# Approximate values from a learned model for real and hypothetical materials

CsLiInF5 (space group C2/c)
functional: ML-r2SCAN
formation enthalpy: -3.00 eV per atom

MgHgCd2S4 (space group I-42m)
functional: ML-r2SCAN
formation enthalpy: -0.87 eV per atom

TmCr8CoSiB2 (space group Pnma, No. 62)
functional: ML-r2SCAN
formation enthalpy: -0.11 eV per atom

Na2Au3Ga5 (space group Cmc21)
functional: ML-r2SCAN
formation enthalpy: -0.30 eV per atom

BaAg2BiF8 (space group Pmn21)
functional: ML-r2SCAN
formation enthalpy: -2.39 eV per atom

Hf3U2Cr3Fe3Ge9 (space group F-43m, No. 216)
functional: ML-r2SCAN
formation enthalpy: -0.34 eV per atom

La5Hf6Zr9Zn2In3 (space group Pmmm, No. 47)
functional: ML-r2SCAN
formation enthalpy: -0.13 eV per atom

LiAlSi2As4 (space group Pmn21, No. 31)
functional: ML-r2SCAN
formation enthalpy: -0.33 eV per atom

Pa2IrGa3 (space group P63/mmc, No. 194)
functional: ML-r2SCAN
formation enthalpy: -0.62 eV per atom

Be2Si2SbP3 (space group C2, No. 5)
functional: ML-r2SCAN
formation enthalpy: -0.28 eV per atom

FeNb2C3 (space group P63/mcm, No. 193)
functional: ML-r2SCAN
formation enthalpy: -0.19 eV per atom

Tl2Mg12Zn12Te13Se13 (space group P1, No. 1)
functional: ML-HSEsol
formation enthalpy: -0.89 eV per atom

LaPd6Al12 (space group R-3m, No. 166)
functional: ML-r2SCAN
formation enthalpy: -0.69 eV per atom

Mg2CaO2(BO3) (space group Pbam, No. 55)
functional: ML-r²SCAN+U
formation enthalpy: -2.88 eV per atom

Cs7KSr4Bi8 (space group P-1, No. 2)
functional: ML-r²SCAN+rVV10
formation enthalpy: -0.74 eV per atom

CAsN3 (space group R-3m)
functional: ML-r²SCAN+rVV10
formation enthalpy: 0.26 eV per atom